Rough figures, taken from calculations and perturbed at random.

Question: For Ba on Hf's site next to In on Hf's site in monoclinic HfO2 (P21/c) (remark: the host may rearrange around Ba_Hf–In_Hf(-1)), what is the metastable transition level above valence band (-1/-2) in approximate HSE06? Answer: about 2.22 eV.
The metastable transition level above valence band (+1/0) that approximate HSE06 assigns to the (Sr(Zr) + Nb(Zr)) complex in baddeleyite (ZrO2) (remark: the host may rearrange around Nb_Zr–Sr_Zr(+1)) is 0.75 eV.
The predicted metastable transition level above valence band (+8/+7) for C on O's site next to C on O's site in HfO2 (Pca21) (remark: the host may rearrange around C_O–C_O(+8); C_O–C_O(+8) may not be converged; a level of C_O–C_O may be missing), using approximate HSE06, is 2.30 eV.
The metastable transition level above valence band (+2/+1) obtained with approximate r²SCAN for the (V(N) + B(Si)) complex in beta-Si3N4 is 0.89 eV.
Approximate r²SCAN puts the metastable transition level above valence band (0/-1) for Ba on Zr's site in monoclinic ZrO2 (P21/c) (remark: the host may rearrange around Ba_Zr(0)) at 0.9 eV.
The predicted metastable transition level above valence band (+2/+1) for the (C(O) + Al(Hf)) complex in HfZrO4 (Pc, ordered arrangement of the alloy atoms), using approximate r²SCAN, is 2.53 eV.
If approximate r²SCAN is used for the (Zn(Ga) + Ca(Ga)) complex in GaN, the resulting metastable transition level above valence band (0/-1) is 0.09 eV.
Approximate r²SCAN | the (C(i) + Si(C)) complex in 4H-SiC (P6_3mc) (remark: Si_C–C_i(+2) has rearranged away from the named sites) | metastable transition level above valence band (+3/+2) | 0.9 eV
According to approximate HSE06, the metastable transition level above valence band (0/-1) for Nb on Hf's site next to interstitial O in monoclinic HfO2 (P21/c) equals 1.61 eV.
In the approximate HSE06 description of B on Al's site next to a vacancy of Al in wurtzite AlN (P63mc) (remark: B_Al–v_Al can rearrange into a lower defect), the metastable transition level above valence band (+2/+1) is 0.40 eV.
In the approximate r²SCAN description of the (V(O) + N(O)) complex in HfO2 (Pca2_1) (remark: a level of N_O–v_O may be missing), the metastable transition level above valence band (-2/-3) is about 4.74 eV.
The approximate r²SCAN number for the metastable transition level above valence band (-1/-2) of Ge on Si's site next to interstitial H in beta-Si3N4 (P63/m) is about 5.3 eV.
Method: approximate r²SCAN; property: metastable transition level above valence band (0/-1); structure: the (O(i) + C(Al)) complex in corundum (Al2O3); value: 2.06 eV.
In approximate HSE06, the metastable transition level above valence band (+2/+1) associated with B on C's site next to F on C's site in 4H-SiC (P63mc) is about 1.50 eV.
